Properties predicted by machine learning for possibly hypothetical materials (not calculations).

We ran ML-r2SCAN+rVV10 with HSE06 band edges on the Mg (0001)–monolayer antimonene interface (remark: this method failed a lab check) and found that its n-type Schottky barrier height is 0.67 eV. When the PdBi2–monolayer InSe interface is calculated with ML-r2SCAN+rVV10 with HSE06 band edges (remark: this method failed a lab check), the n-type Schottky barrier height is 0.08 eV. We ran ML-r2SCAN+rVV10 with HSE06 band edges on the PtTe–monolayer BiOBr interface (remark: this method failed a lab check) and found that its n-type Schottky barrier height is -0.04 eV. When the Co (10-10)–monolayer HfS2 interface is calculated with ML-r2SCAN+rVV10 with HSE06 band edges (remark: this method failed a lab check), the n-type Schottky barrier height is 0.37 eV. When the Ir (110)–monolayer phosphorene interface is calculated with ML-r2SCAN+rVV10 with HSE06 band edges (remark: this method failed a lab check), the n-type Schottky barrier height is 0.52 eV. We ran ML-r2SCAN+rVV10 with HSE06 band edges on the IrTe2–monolayer HfSe2 interface (remark: this method failed a lab check) and found that its n-type Schottky barrier height is 0.30 eV. We ran ML-r2SCAN+rVV10 with HSE06 band edges on the ZrSiS–monolayer GaSe interface (remark: this method failed a lab check) and found that its n-type Schottky barrier height is 1.49 eV. We ran ML-r2SCAN+rVV10 with HSE06 band edges on the Mo (111)–monolayer ZrS2 interface (remark: this method failed a lab check) and found that its n-type Schottky barrier height is 0.53 eV. We ran ML-r2SCAN+rVV10 with HSE06 band edges on monolayer GaTe on Pb(100) (remark: this method failed a lab check) and found that its n-type Schottky barrier height is 0.49 eV. When the AuIn2 (111)–monolayer SnO interface is calculated with ML-r2SCAN+rVV10 with HSE06 band edges (remark: this method failed a lab check), the n-type Schottky barrier height is 1.69 eV. We ran ML-r2SCAN+rVV10 with HSE06 band edges on monolayer SnSe on Re(0001) (remark: this method failed a lab check) and found that its n-type Schottky barrier height is 0.73 eV. We ran ML-r2SCAN+rVV10 with HSE06 band edges on monolayer SnO on Sn(100) (remark: this method failed a lab check) and found that its n-type Schottky barrier height is 1.79 eV. We ran ML-r2SCAN+rVV10 with HSE06 band edges on the ZrSiS–monolayer WSe2 interface (remark: this method failed a lab check) and found that its n-type Schottky barrier height is 1.35 eV. When the Mo (110)–monolayer GeS interface is calculated with ML-r2SCAN+rVV10 with HSE06 band edges (remark: this method failed a lab check), the n-type Schottky barrier height is 1.04 eV. When the TiN (100)–monolayer PdSe2 interface is calculated with ML-r2SCAN+rVV10 with HSE06 band edges (remark: this method failed a lab check), the n-type Schottky barrier height is 0.66 eV. We ran ML-r2SCAN+rVV10 with HSE06 band edges on the MoSi2 (110)–monolayer InSe interface (remark: this method failed a lab check) and found that its n-type Schottky barrier height is 0.24 eV. We ran ML-r2SCAN+rVV10 with HSE06 band edges on the NbSe2–monolayer MoS2 interface (remark: this method failed a lab check) and found that its n-type Schottky barrier height is 1.42 eV. When the As (01-12)–monolayer BiOBr interface is calculated with ML-r2SCAN+rVV10 with HSE06 band edges (remark: this method failed a lab check), the n-type Schottky barrier height is -0.21 eV. We ran ML-r2SCAN+rVV10 with HSE06 band edges on monolayer WSi2N4 on In(101) (remark: this method failed a lab check) and found that its n-type Schottky barrier height is 0.76 eV. When the Os (0001)–monolayer HfSe2 interface is calculated with ML-r2SCAN+rVV10 with HSE06 band edges (remark: this method failed a lab check), the n-type Schottky barrier height is 0.32 eV. We ran ML-r2SCAN+rVV10 with HSE06 band edges on the In (101)–monolayer PtTe2 interface (remark: this method failed a lab check) and found that its n-type Schottky barrier height is 0.60 eV. We ran ML-r2SCAN+rVV10 with HSE06 band edges on monolayer antimonene on W(100) (remark: this method failed a lab check) and found that its n-type Schottky barrier height is 1.14 eV. We ran ML-r2SCAN+rVV10 with HSE06 band edges on the Rh (100)–monolayer WS2 interface (remark: this method failed a lab check) and found that its n-type Schottky barrier height is 0.96 eV. We ran ML-r2SCAN+rVV10 with HSE06 band edges on monolayer SnS on In(001) (remark: this method failed a lab check) and found that its n-type Schottky barrier height is 0.81 eV.